the a-Si0.6Ba0.4O0.97N0.42/4H-SiC interface was studied in ML-r²SCAN with hybrid band edges (remark: a learned potential made the glass; this method failed a lab check), where its conduction band step from 4H-SiC to Si0.6Ba0.4O0.97N0.42 equals 1.34 eV.
amorphous Si0.7Zn0.3O1.7 on GaN was studied in ML-r²SCAN with hybrid band edges (remark: a learned potential made the glass; this method failed a lab check), where its conduction band step from GaN to Si0.7Zn0.3O1.7 equals 2.64 eV.
amorphous La0.7Sb0.3O1.8 on GaN was studied in ML-r²SCAN with hybrid band edges (remark: a learned potential made the glass; this method failed a lab check), where its conduction band step from GaN to La0.7Sb0.3O1.8 equals 1.29 eV.
Within ML-r²SCAN with hybrid band edges, the a-TiO1.22P0.52/4H-SiC interface (remark: a learned potential made the glass; this method failed a lab check) is found to have a conduction band step from 4H-SiC to Ti1O1.22P0.52 of -0.36 eV.
the a-Al0.6Nd0.4O1.09N0.27/monolayer MoS2 interface was studied in ML-r²SCAN with hybrid band edges (remark: a learned potential made the glass; this method failed a lab check; 4f levels left out), where its conduction band step from MoS2 to Al0.6Nd0.4O1.09N0.27 equals 2.80 eV.
Within ML-r²SCAN with hybrid band edges, the a-Pr0.8P0.2O1.7/GaN interface (remark: a learned potential made the glass; this method failed a lab check; 4f levels left out) is found to have a conduction band step from GaN to Pr0.8P0.2O1.7 of 2.21 eV.
the a-Sr0.5Ta0.5O1.5N0.17/GaN interface was studied in ML-r²SCAN with hybrid band edges (remark: a learned potential made the glass; this method failed a lab check), where its conduction band step from GaN to Sr0.5Ta0.5O1.5N0.17 equals 1.76 eV.
Within ML-r²SCAN with hybrid band edges, the a-Ho0.6Sc0.4O1.5/GaN interface (remark: a learned potential made the glass; this method failed a lab check; 4f levels left out) is found to have a conduction band step from GaN to Ho0.6Sc0.4O1.5 of 1.49 eV.
the a-Hf0.6Mg0.4O1.6/GaN interface was studied in ML-r²SCAN with hybrid band edges (remark: a learned potential made the glass; this method failed a lab check), where its conduction band step from GaN to Hf0.6Mg0.4O1.6 equals 1.85 eV.
Within ML-r²SCAN with hybrid band edges, the a-Ga0.7Al0.3O0.91P0.39/InAlAs2 interface (remark: a learned potential made the glass; this method failed a lab check) is found to have a conduction band step from InAlAs2 to Ga0.7Al0.3O0.91P0.39 of 0.67 eV.
Within ML-r²SCAN with hybrid band edges, the a-V0.6B0.4O2.1/4H-SiC interface (remark: a learned potential made the glass; this method failed a lab check) is found to have a conduction band step from 4H-SiC to V0.6B0.4O2.1 of 0.23 eV.
the a-La0.7Ti0.3O1.41N0.16/GaN interface was studied in ML-r²SCAN with hybrid band edges (remark: a learned potential made the glass; this method failed a lab check), where its conduction band step from GaN to La0.7Ti0.3O1.41N0.16 equals 1.53 eV.